However they are worded, all statements below give machine-learned estimates of the named method's results, not calculations or measurements. Some random noise has been added.

Checked the surrogate r2SCAN+rVV10 work of separation (relaxed, with the impurity staying on whichever surface gives the lower energy) for Pd(111) on BeAl2O4(100) with sulfur at a coverage of 3/4 ML between them (remark: this method failed a lab check: a work of adhesion's change between two substrates) and got 1.0 J m-2.
Next is substitutional silicon placed at the NiSi2 (fluorite type)-on-Ge(111) interface (remark: an idealized interface), where surrogate DFT (r2SCAN) puts the dopant segregation energy (best interface site relative to the semiconductor interior, negative if the interface is preferred) at -0.30 eV.
Evaluating the pair binding energy (neutral pair from neutral constituents, > 0 is attractive) for the complex formed by a Pd interstitial defect and a Ru interstitial defect (Pd_{i}–Ru_{i}) in aluminum nitride with surrogate hybrid DFT (HSE06) gives about 1.7 eV.
Method: surrogate DFT (r2SCAN); property: best-site segregation energy; structure: an interstitial niobium atom in the interfacial region of Mo3Si/Ge(110) (remark: an idealized interface); value: about -3.0 eV.
According to surrogate hybrid DFT (HSE06), the pairing energy (energy cost of separating the pair) for neutral pair from neutral constituents for W on Si's site next to interstitial vanadium in zinc-blende SiGe (F-43m, an ordered alloy) equals about 2.43 eV.
The surrogate hybrid DFT (HSE06) value of the pairing energy for neutral pair from neutral constituents (energy released on pairing) for an interstitial F atom neighboring S at the O position in wurtzite zinc oxide is about 0.0 eV.
As for a film of Ga(010) on TiSi(001) with 1.2e15 atoms/cm² of chlorine at the interface (remark: this method has passed no lab check, and failed one on pairs that react), the separation energy per unit area (after relaxation, impurity kept on the side that minimizes the energy) with surrogate r2SCAN+rVV10 comes out at 0.55 J m-2.
The entry for a monovacancy with one Zn and three S substituted in its first shell in diamond-cubic Ge (Fd-3m) records the surrogate hybrid DFT (HSE06) total association energy (energy released when the vacancy and all dopants come together, all species neutral) as about 7.6 eV.
Here the work of separation (relaxed, with the impurity staying on whichever surface gives the lower energy) for the Co(0001)/Ta-terminated tungsten carbide-type TaN(10-11) interface with 2.5 atoms of sulfur per square nanometre (remark: this method has passed no lab check, and failed one on pairs that react) is given by surrogate r2SCAN+rVV10 as about 3.66 J m-2.
Turning to an interstitial F atom next to an interstitial B atom (Fᵢ–Bᵢ) in rutile titanium(IV) oxide (P4₂/mnm, #136), the surrogate hybrid DFT (HSE06) complex binding energy for neutral defects (positive means attraction) amounts to about 3.5 eV.
